Compound & Space group & Method & c-axis hole mass m_h,c [m0] \\
\hline
K2Mg3SiP4 & C222, #21 & ML-r2SCAN+rVV10 & 1.01 \\
Ba2NbZn2BiO8 & R-3 & ML-r²SCAN & 2.84 \\
Li2ScCu3W2O11 & P-1, #2 & ML-r²SCAN & 8.9 \\
AlGaB2F12 & P6_3/m, #176 & ML-r²SCAN & 12.5 \\
CaGeO4H2 & I-42d, #122 & ML-r²SCAN & 7.2 \\
C12H14ClNO2S & P-1, #2 & ML-r²SCAN & 6.3 \\
Al14Ge4P7Cl7 & R3m, #160 & ML-r2SCAN+rVV10 & 9.5 \\
Cs2H2S & R-3m, #166 & ML-r2SCAN+rVV10 & 3.6 \\
Sr2GaVO6 & P1, #1 & ML-r²SCAN & 2.08 \\
CrCo3SnF15 & R-3 & ML-r2SCAN+U & 27.1 \\
Ni3P2S8 & P-3m1, #164 & ML-r2SCAN+rVV10 & 3.1 \\
FrRb4Br5 & Immm, #71 & ML-r2SCAN+rVV10 & 6.3 \\
GaReCl3 & R-3 & ML-r2SCAN+rVV10 & 2.79 \\
RaZnP2O7 & P-1, #2 & ML-r²SCAN & 6.6 \\
NH4SnCl3 & R3 & ML-r²SCAN & 0.49 \\
Cs3KCd2Cl8 & P-3m1, #164 & ML-r2SCAN+rVV10 & 9.5 \\
Ag3LaSe3 & C2, #5 & ML-r2SCAN+rVV10 & 0.99 \\
Zn3Ga2O6 & R3m, #160 & ML-r²SCAN & 9.1 \\
AuMgScF6 & P-31c, #163 & ML-r²SCAN & 4.7 \\
LiRuO3 & R-3c, #167 & ML-r²SCAN & 1.76 \\
BaCaY4S8 & R3m & ML-r2SCAN+rVV10 & 1.98 \\
Cs2ReBr5F & I4mm & ML-r2SCAN+rVV10 & 3.9 \\
K4Tl3ScO8 & R-3m & ML-r²SCAN & 5.6 \\
RbPaSe2S & P4/mmm, #123 & ML-r2SCAN+rVV10 & 1.19 \\